Calculated results with some random noise added

We ran approximate HSE06 on Ta on Hf's site next to Y on Hf's site in HfZrO4 [Pc] (an ordered alloy) and found that its binding energy (positive if they attract) (Ta_Hf(0) + Y_Hf(-1) → Ta_Hf–Y_Hf(-1)) is 0.14 eV. When a nearest-neighbor pair of Ti substituting for Ga and N replacing an O atom in beta-Ga2O3 [C2/m] is calculated with approximate HSE06, the location of ε(+2/+1) above the valence band edge is 1.35 eV. When La on the Hf sublattice adjacent to Sn substituting for Hf in baddeleyite-type HfO2 is calculated with approximate HSE06, the binding energy (positive if they attract) (Fermi level at the conduction band's bottom) is -0.6 eV. We ran approximate HSE06 on substitutional boron on the carbon sublattice paired with a silicon vacancy in 4H-SiC (remark: B_C–v_Si can rearrange into a lower defect; v_Si can rearrange into a lower defect) and found that its pair binding energy at total charge +3 is 2.63 eV. When one Sr atom in place of a host Zr atom adjacent to C substituting for O in monoclinic ZrO2 is calculated with approximate HSE06, the defect-pair binding energy for C_O(-2) + Sr_Zr(-2) → C_O–Sr_Zr(-4) is -1.43 eV. We ran approximate HSE06 on a N_O substitution paired with interstitial F in alpha-quartz SiO2 [P3221] (remark: N_O–F_i can rearrange into a lower defect; F_i can rearrange into a lower defect) and found that its binding energy, neutral complex from neutral partners is 2.68 eV. We ran approximate HSE06 on a nearest-neighbor pair of a vacant gallium site and beryllium replacing a gallium atom in wurtzite GaN (remark: Be_Ga–v_Ga can rearrange into a lower defect) and found that its -2/-3 level relative to the VBM is 2.54 eV. We ran approximate HSE06 on La on Al's site next to Si on Al's site in α-Al2O3 and found that its +1/-1 thermodynamic level (from VBM) is 7.18 eV.